These notes report only estimates from a machine-learned model of what the named methods would give, not calculations or measurements. Some random noise has been added.

For B occupying one Hf site as a nearest neighbour of one Co atom in place of a host Zr atom in HfZrO4, the association energy (energy released on pairing, with all species neutral) expected from ML-estimated HSE06 is 0.50 eV.
Next is an interstitial Zr atom next to interstitial Mo in tetragonal SrTiO3, where ML-estimated HSE06 puts the neutral binding energy (referenced to the two isolated neutral defects, positive if pairing is favoured) at 0.8 eV.
Method: ML-estimated HSE06; property: defect-pair binding energy (all species neutral, positive for attraction); structure: a complex of Na on the Si sublattice and the W interstitial at nearest-neighbour separation in hafnon, HfSiO4; value: 10.0 eV.
As for one Na atom adsorbed on the sheet adjacent to Te occupying one Se site in monolayer WSe2, the pair binding strength (energy by which the neutral pair lies below its separate neutral constituents) with ML-estimated HSE06 comes out at about 0.0 eV.
The value we adopt for the ML-estimated HSE06 defect-pair binding energy (all species neutral, positive for attraction) of AlAs (F-43m) with Hf at an interstitial site sitting right next to Cl on the As sublattice is 0.5 eV.
Using ML-estimated HSE06, we find that the neutral binding energy (referenced to the two isolated neutral defects, positive if pairing is favoured) for a single N atom replacing O paired with the P_Sr substitutional defect at nearest-neighbour distance in tetragonal SrTiO3 is 2.6 eV.
The value we adopt for the ML-estimated HSE06 pairwise binding energy of a single Sb atom replacing Se with the Na_Mo substitutional defect as its nearest neighbour in monolayer MoSe2 (remark: all defects neutral) is 1.0 eV.
We consider P substituting for O in the first coordination shell of one W atom in an interstitial position in InGaZnO4, for which the ML-estimated HSE06 association energy (energy released on pairing, with all species neutral) is 2.8 eV.
